Formula & Space group & Case & Theory & Remark & Result \\
\hline
Hf$_{3}$S$_{4}$ & Pnnm, orthorhombic & (101)-oriented surface & ML-r2SCAN+rVV10 & - & work function Φ 3.95 eV \\
ScTe & Fm-3m & (001) surface & ML-r2SCAN & - & surface energy 0.36 J/m^2 \\
crystalline AuNb–ZrO$_{2}$ interface & - & - & ML-r2SCAN & a learned potential made the glass & work per unit area to separate the interface without relaxation 2.91 J/m^2 \\
MgTi$_{4}$Ge$_{2}$N$_{3}$ & Immm, orthorhombic & (001)-oriented surface & ML-RPBE & - & O adsorption energy (RPBE) -0.27 eV \\
trigonal Er$_{2}$O$_{2}$Se(0001) on a cubic PbS(111) substrate & - & - & ML-r2SCAN+rVV10 & this method failed a lab check & work per unit area to separate the interface into two free surfaces 0.34 J/m^2 \\
Cs$_{6}$PuZr$_{3}$Np$_{2}$Se$_{12}$ & P$\bar{6}$m2, hexagonal & - & ML-r2SCAN+rVV10 & - & formation energy -1.68 eV per atom \\
Ba$_{7}$Al$_{10}$Zn$_{2}$Au$_{4}$ & P$\bar{6}$m2, hexagonal & - & ML-r2SCAN & - & plasma frequency 2.67 eV \\
monoclinic TaAs$_{2}$(10$\bar{1}$) on an orthorhombic WTe$_{2}$(001) substrate & - & - & ML-r2SCAN+rVV10 & this method failed a lab check & work per unit area to separate the interface into two free surfaces 0.35 J/m^2 \\
K3VSe4 & Pnma & (011) surface & ML-r2SCAN & - & surface energy 0.22 J/m^2 \\
Hf$_{4}$ScNbV$_{4}$C$_{10}$ & I4/m, tetragonal & (100)-oriented surface & ML-r2SCAN & - & work function Φ 3.80 eV \\
Cs2La3AlVSe12 & I4/m & Ir on V's site & ML-HSE06 & further charges may be stable & charge-state transition level (+/0) referenced to the VBM 0.43 eV \\
zinc tin phosphide (ZnSnP$_{2}$) & I$\bar{4}$2d, tetragonal & point defect Va$_{P}$ & ML-HSE06 & further charges may be stable & acceptor ionization energy (0/-) 0.97 eV \\
In$_{0.1875}$Al$_{0.625}$Ga$_{0.1875}$As$_{0.5}$P$_{0.5}$/Ge, pseudomorphic on Si$_{0.5}$Ge$_{0.5}$(001) & - & - & ML-HSE06 + spin-orbit coupling & this method failed a lab check & conduction band offset ΔE$_{c}$ (positive if lower in In$_{0.1875}$Al$_{0.625}$Ga$_{0.1875}$As$_{0.5}$P$_{0.5}$) 0.07 eV \\
a-(Hf$_{0.55}$Ti$_{0.45}$)O$_{2}$ & - & - & ML-r2SCAN with HSE06's shift & a learned potential made the glass; this method failed a lab check & estimated Tauc band gap 4.21 eV \\
Fe$_{10}$Au$_{5}$S$_{24}$ & R3m, rhombohedral & - & ML-r2SCAN, quasi-harmonic to first order & - & average linear CTE at 300 K (r2SCAN) 10.8 10⁻⁶/K \\
Te$_{2}$Pb$_{7}$I$_{8}$Cl$_{7}$ & Pnma, orthorhombic & - & ML-r2SCAN+rVV10 & - & effective hole mass 3.00 m_e \\